Estimated by a model fitted to DFT

With surrogate hybrid DFT (HSE06), we obtain for vanadium migration by the interstitial mechanism in Y3Al5O12 (Ia-3d) (garnet, charge +2) a migration barrier of 1.13 eV.
With estimated hybrid DFT (HSE06), we obtain for interstitial Si (Si_{i}) diffusion in zinc-blende BAs (neutral charge state) a migration barrier of 1.11 eV.
With ML-DFT (r2SCAN), we obtain for migration of the F_{Te}–Va_{Te} pair in zinc-blende CdTe (1- charge state) a migration barrier of 1.92 eV.
With ML-DFT (r2SCAN), we obtain for In migration by the interstitial mechanism in ZnO (P63mc) (wurtzite, charge +1) a migration barrier of 0.9 eV.